ML-r2SCAN+rVV10 gives Pd$_{2}$CrSe$_{6}$ (C2/m) a plasma frequency of 2.34 eV.

ML-r2SCAN predicts that RbEr$_{2}$CuS$_{4}$ (P$\bar{1}$) (at 300 K) has an isotopically pure lattice thermal conductivity of 2.33 W/(m K).

ML-r2SCAN predicts that a CuBiS$_{2}$(211) slab (I$\bar{4}$2d) (from the bulk band edges) has an ionization potential of 4.70 eV.

ML-r2SCAN predicts that amorphous Al62Si38 oxynitride with 9% N (remark: a learned potential made the glass) has an estimated gap with tail states of 3.78 eV.

an ML model of a dielectric-dependent hybrid + spin-orbit coupling gives Sr0.5Ca0.5HfO3/SrZr0.5Hf0.5O3 on SrZr0.75Ti0.25O3(001) (remark: this method failed a lab check) an electron barrier from the first layer into the second of -0.36 eV.

ML-r2SCAN predicts that the (310) surface plane of lithium indate (LiInO$_{2}$) (I$\bar{4}$2d) has a surface energy of 1.29 J/m².

ML-r2SCAN gives Te2O3F2 (P-1) a hole mass of 2.40 m_e.

ML-r2SCAN predicts that K$_{2}$LiPO$_{4}$ (Pnma) has a static dielectric constant of 7.1.

ML-r2SCAN+rVV10 predicts that a-Ti$_{28}$As$_{38}$Sb$_{6}$Te$_{28}$ (remark: a learned potential made the glass) has a density of 5.26 g/cm³.

ML-r2SCAN on a learned potential's paths predicts that interstitial Ti diffusion in Ti$_{4}$Ge$_{2}$N$_{3}$ (Cmce) (path: the easiest) has a migration barrier of 1.24 eV.

ML-r2SCAN with HSE06 band edges gives ScNi$_{2}$/Si (110) (remark: this method failed a lab check) an electron barrier of 0.41 eV.

ML-r2SCAN gives a neutral Si vacancy in HfNbSi$_{2}$N$_{5}$ (R3m) (Si-rich) a formation energy of 3.48 eV.

ML-HSE06 predicts that Ag$_{3}$Zn$_{6}$O$_{6}$(AlO$_{3}$) (P$\bar{6}$2m) has an estimated band gap of 1.58 eV.

an ML model of a dielectric-dependent hybrid + spin-orbit coupling predicts that the β-In$_{0.5}$Al$_{1.5}$O$_{3}$/β-In$_{0.5}$Al$_{0.5}$GaO$_{3}$ interface grown on β-Al$_{0.75}$In$_{0.5}$Ga$_{0.75}$O$_{3}$(001) (remark: this method failed a lab check) has a hole barrier from the first layer into the second of -0.48 eV.

ML-r2SCAN predicts that rubidium hexafluorotitanate(IV) (Rb$_{2}$TiF$_{6}$) (Fm$\bar{3}$m) has a hole mass of 17.0 m_e.

ML-r2SCAN gives ZnSr3PdO6 (R-3c) a formation energy of -2.21 eV per atom.

ML-HSE06 + spin-orbit coupling gives the Ga$_{0.75}$Al$_{0.25}$As/In$_{0.25}$Al$_{0.6875}$Ga$_{0.0625}$As$_{0.5625}$Sb$_{0.4375}$ interface grown on In$_{0.25}$Al$_{0.75}$As(001) (remark: this method failed a lab check) a hole barrier from the first layer into the second of -0.34 eV.

ML-r2SCAN predicts that Ga5CP4 (R3m) has a formation energy of -0.26 eV per atom.

ML-r2SCAN gives the (01-18) surface of PbSnS2 (R-3m) an ionization potential of 4.36 eV.

ML-r2SCAN gives a Rh$_{4}$Zn$_{3}$Sn(001) slab (P4/mmm) a work function of 4.30 eV.

ML-HSE06 gives Ba on Cs's site in CsTa3O6(SeO3)2 (P-3m1) (remark: further charges may be stable) a transition level above valence band (+1/0) of 4.20 eV.

ML-r2SCAN predicts that Hf2PtCd (R-3m) has an estimated band gap of 0.00 eV.

ML-r2SCAN predicts that YCu$_{2}$Sn$_{2}$O$_{4}$Se$_{2}$ (C2/m) has a plasma frequency of 2.03 eV.

ML-r2SCAN+rVV10 predicts that Fm-3m NaCl(100) on P63/mmc Os(10-11) (remark: this method failed a lab check) has a work of separation of 0.70 J/m².